These calculated values have been blurred a little, so none is exact

When a vacancy–B defect pair (V_{Ga}–B_{Ga}) in GaN is calculated with approximate HSE06 (remark: B_Ga–v_Ga can rearrange into a lower defect), the binding energy (energy cost of separating the pair) for B_{Ga}^0 + V_{Ga}^-2 ⇌ (B_{Ga}–V_{Ga})^-2 is 0.38 eV.
We ran approximate HSE06 on a vacancy–P defect pair (V_{O}–P_{Ge}) in hexagonal GeO2 (remark: P_Ge–v_O(0) is lower with its parts further apart) and found that its acceptor ionization energy (−1/0) is 5.18 eV.
We ran approximate HSE06 on a Mg–Ca defect pair (Mg_{Al}–Ca_{Al}) in alpha-Al2O3 (space group R-3c, No. 167) (remark: the host may rearrange around Ca_Al–Mg_Al(+2)) and found that its binding energy (energy cost of separating the pair) for Fermi energy at the valence band edge is 1 eV.
When a Si–Sn defect pair (Si_{i}–Sn_{Si}) in Si is calculated with approximate HSE06, the binding energy (energy cost of separating the pair) for Fermi energy at the valence band edge is -0.14 eV.